As3 Mn2 O12 S1 Si2 (P-1, no. 2)
functional: ML-r²SCAN+U
estimated band gap E_g: 3.5 eV

GaGe30MoTe8Se24 (R3m)
functional: ML-r²SCAN+rVV10
estimated band gap E_g: 0.2 eV

Hf4 Mn15 V5 Zr6 (P-31c, no. 163)
functional: ML-DFT (r2SCAN)
estimated band gap E_g: 0.0 eV

Ba1 Br1 H1 S1 (P6_3mc, no. 186)
functional: ML-r²SCAN+rVV10
estimated band gap E_g: 4.3 eV

O4 Pt1 Ti1 (I4_1/a, no. 88)
functional: ML-r²SCANh
estimated band gap E_g: 2.1 eV

Bi1 Ni6 Y12 (Im-3, no. 204)
functional: ML-DFT (r2SCAN)
estimated band gap E_g: 0.0 eV

Dy1 Ga1 Ni1 O4 (P1, no. 1)
functional: ML-r²SCAN+U
remark: 4f levels left out
estimated band gap E_g: 3.1 eV

Ag2 Bi3 Na1 S6 (C2/m, no. 12)
functional: ML-DFT (r2SCAN)
estimated band gap E_g: 1.0 eV